Estimates for ideal, clean interfaces

Formula, Functional, Remark, Work of separation [J/m²]
trigonal Ta2C(0001) grown on tetragonal Cu2ZnSiTe4(103), ML-r2SCAN+rVV10, this method failed a lab check: work of separation, 2.6
bcc Cr(100) grown on hexagonal Ru(10-11), ML-r2SCAN+rVV10, -, 4.6
tetragonal HfH2(112) grown on bcc Li(111), ML-r2SCAN+rVV10, -, 1.6
cubic BaNbO3(110) grown on cubic ZrN(100), ML-r2SCAN+rVV10, -, 1.3
cubic GaN(110) grown on hexagonal MoS2(0001), ML-r2SCAN+rVV10, -, 0.3
cubic YZn(110) grown on CaCu5-type ThIr5(11-21), ML-r2SCAN+rVV10, -, 4
antiperovskite Ti3AlC(110) grown on perovskite KMgH3(100), ML-r2SCAN+rVV10, this method failed a lab check: work of separation, 1
MoSi2-type TaNi2(001) grown on β-Mo2N(100), ML-r2SCAN+rVV10, -, 4.1
R-3m B6As(10-11) on P-3m1 SrMg2N2(0001), ML-r2SCAN+rVV10, -, 1.4
hexagonal ZrB2(10-11) grown on tetragonal HfSiS(001), ML-r2SCAN+rVV10, -, 1
orthorhombic GeAsSe(001) grown on triclinic HfZrO4(001) [baddeleyite (001)], ML-r2SCAN+rVV10, -, 0.5
I-4 Zr3Te(100) on C2/c Ba2ZnO3(001), ML-r2SCAN+rVV10, this method failed a lab check: work of separation, 2
CuAl2-structured Ta2Si(101)–Ti(0001) interface, ML-r2SCAN+rVV10, "this method has passed no lab check, and failed one on pairs that react", 4.8
tetragonal TiAl(101) grown on orthorhombic Co2Si(101), ML-r2SCAN+rVV10, -, 4.6
hexagonal YCu5(0001) grown on rhombohedral KNdTe2(10-11), ML-r2SCAN+rVV10, this method failed a lab check: work of separation, 0.9
tetragonal MoO2(101) grown on hexagonal Ta2AlC(0001), ML-r2SCAN+rVV10, -, 3.9
hexagonal MoN(10-11) grown on tetragonal Pd4Se(110), ML-r2SCAN+rVV10, -, 3.1
rhombohedral CaSnF6(01-12) grown on hexagonal MoSe2(0001), ML-r2SCAN+rVV10, -, 0.2
B2 TbMg(100) grown on orthorhombic IrGe(001), ML-r2SCAN+rVV10, -, 3.6
rutile RuO2(100) grown on orthorhombic Ni2Ge(001), ML-r2SCAN+rVV10, -, 2.4
rhombohedral perovskite-structured LaAlO3(10−14)–Fe(110) interface, ML-r2SCAN+rVV10, this method failed a lab check: a work of adhesion's change between two substrates, 1.5
hexagonal Zr5Al3C(0001) grown on hexagonal Zr(0001), ML-r2SCAN+rVV10, -, 3.7
fcc Cu(111) grown on orthorhombic Ag3PS4(010), ML-r2SCAN+rVV10, this method failed a lab check: work of separation, 1.3
cubic ThN(111) grown on cubic LaRh2(111), ML-r2SCAN+rVV10, -, 2.5
monoclinic InNbO4(010) grown on orthorhombic CrSBr(001), ML-r2SCAN+rVV10, -, 0.3
P63/mmc BaAgSb(10-10) on P63/mmc GaS(0001), ML-r2SCAN+rVV10, -, 0.5
Fe2P-structured Pd2Si(11−21)–In(101) interface, ML-r2SCAN+rVV10, "this method has passed no lab check, and failed one on pairs that react", 1.8
P42/mnm MnF2(101) on R-3 ZnSnF6(11-20), ML-r2SCAN+rVV10, -, 0.8
Immm Sr2PdO3(001) on P-4m2 InGaSb2(100) [zincblende (110)], ML-r2SCAN+rVV10, -, 0.5
hexagonal WSe2(0001) grown on hexagonal CuAlO2(10-10), ML-r2SCAN+rVV10, -, 0.3
P-3m1 NiTe2(0001) on P-6m2 NbN(10-10), ML-r2SCAN+rVV10, -, 0.5
Fm-3m HfN(100) on Im-3m W(110), ML-r2SCAN+rVV10, -, 3.7